These calculated values have been blurred a little, so none is exact.

In this work, the segregation energy from the bulk for interstitial As in the amorphous film of an a-Ti0.50(Si,Ge)0.50/Si0.5Ge0.5 contact (site 3, 3 Ti, 2 Ge and 2 Si neighbors, sample 17) at the approximate r2SCAN (VASP, relaxed, k points: 4) level is -0.68 eV.
In approximate r²SCAN, the transition level above valence band (+7/+5) associated with the W_Hf-N_O associate in HfZrO4 (HZO) (Pc, No. 7, an ordered alloy) (remark: the host may rearrange around N_O–W_Hf(+7); N_O–W_Hf(+7) may not be converged; N_O–W_Hf(+5) may not be converged; a level of N_O–W_Hf may be missing) is about 0.13 eV.
Density functional theory with approximate r2SCAN+rVV10 puts the unrelaxed work of separation for monolayer GaTe on Pd(100) at 1.5 J/m².
Modelling F on O's site next to interstitial O in HfO2 (Pca21) (remark: the host may rearrange around F_O–O_i(0); F_O–O_i(-1) has rearranged away from the named sites) with approximate HSE, one finds that the metastable transition level below conduction band (0/-1) is about 4.91 eV.
The approximate PBE0 functional places the transition level above valence band (+6/+4) for the S_O-S_O associate in m-hafnium oxide (remark: S_O–S_O(+6) may not be converged; the host may rearrange around S_O–S_O(+6); a level of S_O–S_O may be missing) at 1.30 eV.
The predicted metastable transition level below conduction band (+1/0) for the Cd_In-Cd_In associate in zinc-blende indium phosphide (remark: the host may rearrange around Cd_In–Cd_In(+1); the host may rearrange around Cd_In–Cd_In(0)), using approximate HSE, is 1.2 eV.
The predicted segregation energy per defect for a Σ7 (123) boundary in molybdenum with sulfur occupying interstitial position 1, using approximate r²SCAN, is about -2.74 eV.
We consider the a-Nb0.6Ga0.4O2.1/GaN insulator-semiconductor interface (remark: a learned potential made the glass; this method failed a lab check: barrier for electrons), for which the approximate r2SCAN with hybrid band edges electron barrier is about 0.7 eV.
The predicted binding energy (positive if they attract) (between neutral defects) for the H_i-Ca_Zr associate in m-zirconia (remark: the host may rearrange around Ca_Zr(0)), using approximate HSE, is about 3.38 eV.
This section concerns the W_Hf-Mg_Hf associate in HfZrO4 (HZO) (Pc, No. 7, an ordered alloy) (remark: some electrons of Mg_Hf–W_Hf(-5) may be the host's own; Mg_Hf–W_Hf(-5) may not be converged; some electrons of Mg_Hf–W_Hf(-6) may be the host's own; Mg_Hf–W_Hf(-6) may not be converged), whose transition level above valence band (-5/-6) in approximate PBE0 is 6.42 eV.
Checked the approximate r2SCAN with hybrid band edges electron barrier for the a-Si0.8B0.2O1.9/InGaAs2 insulator-semiconductor interface (remark: a learned potential made the glass; this method failed its lab check) and got 4.96 eV.
The entry for Sn solute in Ir at 800 K records the approximate r²SCAN segregation energy at the deepest site as about -0.95 eV.
Approximate r²SCAN upper bound on the migration barrier (in all three dimensions) for Br hopping between interstitial positions in α-quartz silica (singly negative) (remark: The lowest form's or the saddle's largest moves, in the smaller cell and then in HSE06, add up to over 0.8 Å, so HSE06's value is less sure): about 1.40 eV.
With the approximate r²SCAN functional, the lowest energy found relative to the nearest pair (charge -1, 3.62 Å apart) for the Zr_Si-N_O associate in alpha-quartz silica works out to about -0.90 eV.
